At the ML-r2SCAN+rVV10 with HSE06 band edges level, Pnma SrCO3(101) on F-43m AlP(111)B, fit 3 shows a valence-band edge of SrCO3 above that of AlP of -3.06 eV.

According to ML-r2SCAN+rVV10 with HSE06 band edges, the cubic Si(100)/α-Ge3N4(10-10) heterointerface has a valence-band edge of Si above that of Ge3N4 of 1.70 eV.

According to ML-r2SCAN+rVV10 with HSE06 band edges, the orthorhombic CrSBr(001)/tetragonal SnO2(101) heterointerface has a valence-band edge of CrSBr above that of SnO2 of 1.18 eV.

At the ML-r2SCAN+rVV10 with HSE06 band edges level, the chalcopyrite MgGeP2(100)/triclinic HfZrO4(001) [baddeleyite (001)] heterointerface shows a valence-band edge of MgGeP2 above that of HfZrO4 of 3.26 eV.

At the ML-r2SCAN+rVV10 with HSE06 band edges level, the cubic NaBr(100)/cubic Si(111) heterointerface, coincidence cell 4 shows a valence-band edge of NaBr above that of Si of -3.30 eV.

At the ML-r2SCAN+rVV10 with HSE06 band edges level, the cubic La2O3(110)/monoclinic XeF4(10-2) heterointerface shows a valence-band edge of La2O3 above that of XeF4 of 1.39 eV.

According to ML-r2SCAN+rVV10 with HSE06 band edges, P63mc InN(10-10) on F-43m CdSe(100) has a valence-band edge of InN above that of CdSe of -0.05 eV.

At the ML-r2SCAN+rVV10 with HSE06 band edges level, I-42d ZnGeP2(100) on P213 FeSi(100) shows a valence-band edge of ZnGeP2 above that of FeSi of 0.18 eV.

According to ML-r2SCAN+rVV10 with HSE06 band edges, the chalcopyrite MgGeP2(100)/cubic SrTiO3(100) heterointerface, coincidence cell 4 has a valence-band edge of MgGeP2 above that of SrTiO3 of 2.65 eV.

At the ML-r2SCAN+rVV10 with HSE06 band edges level, P63/mmc WSe2(0001) on Pna21 CdP2(100) shows a valence-band edge of WSe2 above that of CdP2 of -0.27 eV.

According to ML-r2SCAN+rVV10 with HSE06 band edges, the rhombohedral AlF3(01-12)/rhombohedral Ga2O3(01-12) heterointerface has a valence-band edge of AlF3 above that of Ga2O3 of -2.30 eV.

According to ML-r2SCAN+rVV10 with HSE06 band edges, the spinel MgSc2S4(110)/cuprite Cu2O(110) heterointerface has a valence-band edge of MgSc2S4 above that of Cu2O of -1.24 eV.

At the ML-r2SCAN+rVV10 with HSE06 band edges level, the tetragonal Bi2OS2(001)/rhombohedral perovskite PrAlO3(10-14) heterointerface (remark: 4f levels left out) shows a valence-band edge of Bi2OS2 above that of PrAlO3 of 2.22 eV.

According to ML-r2SCAN+rVV10 with HSE06 band edges, the tetragonal BaTiO3(100)/cubic GaN(100) heterointerface has a valence-band edge of BaTiO3 above that of GaN of -0.58 eV.

According to ML-r2SCAN+rVV10 with HSE06 band edges, the cubic NaBr(100)/cubic CaF2(111) heterointerface has a valence-band edge of NaBr above that of CaF2 of 2.92 eV.

According to ML-r2SCAN+rVV10 with HSE06 band edges, the B1 NaI(100)/cubic Lu2Ti2O7(100) heterointerface has a valence-band edge of NaI above that of Lu2Ti2O7 of 0.94 eV.

According to ML-r2SCAN+rVV10 with HSE06 band edges, R-3m NaLuS2(10-14) on R-3c Al2O3(0001) has a valence-band edge of NaLuS2 above that of Al2O3 of 2.17 eV.

At the ML-r2SCAN+rVV10 with HSE06 band edges level, the rhombohedral KNdS2(10-14)/tetragonal Zn3P2(001) heterointerface (remark: 4f levels left out) shows a valence-band edge of KNdS2 above that of Zn3P2 of -2.39 eV.

At the ML-r2SCAN+rVV10 with HSE06 band edges level, the trigonal CaIr2P2(10-10)/tetragonal CuGaTe2(110) heterointerface shows a valence-band edge of CaIr2P2 above that of CuGaTe2 of 0.39 eV.

According to ML-r2SCAN+rVV10 with HSE06 band edges, P-43m Cu3VS4(100) on P42/mnm SnO2(101), fit 3 has a valence-band edge of Cu3VS4 above that of SnO2 of 2.23 eV.

At the ML-r2SCAN+rVV10 with HSE06 band edges level, Fm-3m PbTe(100) on R3m BaTiO3(11-20), fit 2 shows a valence-band edge of PbTe above that of BaTiO3 of 2.74 eV.

At the ML-r2SCAN+rVV10 with HSE06 band edges level, the trigonal CuScS2(11-20)/tetragonal CuInSe2(110) heterointerface shows a valence-band edge of CuScS2 above that of CuInSe2 of -0.15 eV.

According to ML-r2SCAN+rVV10 with HSE06 band edges, the B1 MgO(100)/rhombohedral Cs2O(0001) heterointerface, coincidence cell 2 has a valence-band edge of MgO above that of Cs2O of -3.76 eV.

According to ML-r2SCAN+rVV10 with HSE06 band edges, the pyrite-type PtAs2(100)/orthorhombic OsP2(101) heterointerface has a valence-band edge of PtAs2 above that of OsP2 of 0.05 eV.

At the ML-r2SCAN+rVV10 with HSE06 band edges level, the rhombohedral Ba3Nb2O8(01-12)/cubic FeS2(100) heterointerface shows a valence-band edge of Ba3Nb2O8 above that of FeS2 of -1.77 eV.

According to ML-r2SCAN+rVV10 with HSE06 band edges, the cubic SrF2(110)/cubic BP(110) heterointerface has a valence-band edge of SrF2 above that of BP of -3.06 eV.

At the ML-r2SCAN+rVV10 with HSE06 band edges level, the monoclinic HfS3(001)/low-BaSi2O5(100) heterointerface shows a valence-band edge of HfS3 above that of BaSi2O5 of -0.40 eV.

At the ML-r2SCAN+rVV10 with HSE06 band edges level, the cubic AlSb(110)/tetragonal CuInSe2(110) heterointerface shows a valence-band edge of AlSb above that of CuInSe2 of 0.38 eV.

At the ML-r2SCAN+rVV10 with HSE06 band edges level, the cubic NaBr(100)/hexagonal LaBr3(10-11) heterointerface, coincidence cell 2 shows a valence-band edge of NaBr above that of LaBr3 of 0.17 eV.

According to ML-r2SCAN+rVV10 with HSE06 band edges, the cubic ZnSe(110)/cubic PbS(100) heterointerface has a valence-band edge of ZnSe above that of PbS of -0.79 eV.

At the ML-r2SCAN+rVV10 with HSE06 band edges level, the cubic Li2Te(111)/pyroxene-type BiGaO3(001) heterointerface, coincidence cell 2 shows a valence-band edge of Li2Te above that of BiGaO3 of 1.90 eV.

According to ML-r2SCAN+rVV10 with HSE06 band edges, the trigonal B2O3(01-11)/cubic AlP(110) heterointerface has a valence-band edge of B2O3 above that of AlP of -3.65 eV.